Predictions of a model fitted to DFT for materials that may not exist

[ML-r2SCAN+rVV10] Ge0.72Zr0.28O2 glass (remark: a learned potential made the glass): formation energy = -2.2 eV/atom
[ML-DFT (r2SCAN)] SrSiP2 (P2_12_12_1, no. 19): estimated band gap = 1.4 eV
[ML-DFT (r2SCAN)] TcMnRh6 (P-6m2, no. 187): G-modulus = 119 GPa
[ML-r2SCAN+rVV10] LaY2Bi3 (Immm): estimated band gap = 0.0 eV
[ML-DFT (r2SCAN)] CoPt5InAl (111) (P4/mmm, no. 123): E_vac − EF = 4.8 eV
[ML-DFT (r2SCAN)] TbY3Sb2SeS2 (Cm) (remark: without LO-TO splitting): top zone-centre optical mode = 270 cm-1
[ML-r2SCAN+rVV10] AgInTeS (I2_12_12_1, no. 24) (remark: without LO-TO splitting): top zone-centre optical mode = 295 cm-1
[ML-DFT (r2SCAN)] CaGaAlO4 (Imma, no. 74): direction-averaged phonon thermal conductivity of the isotopically pure crystal at 300 K from the Boltzmann transport equation with r2SCAN = 7 W m-1 K-1
[ML-r2SCAN+U] CoCr(BO3)2 (R-3, no. 148): CBM effective mass = 3 m0
[ML-DFT (r2SCAN)] LaInSn6Te8 (R3m): ΔHf = -0.5 eV/atom
[an ML model of the study of a defect (r2SCAN, against HSE06's band edges)] GaAl7O12 (R-3, no. 148), Co at the Ga position (Co_Ga) (remark: further charges may be stable): defect formation energy at mid-gap under the most favorable growth conditions = 0.2 eV
[ML-r2SCAN+rVV10] LaMnInSe3 (100) (Pnma, no. 62): valence band maximum below the vacuum level = 5.0 eV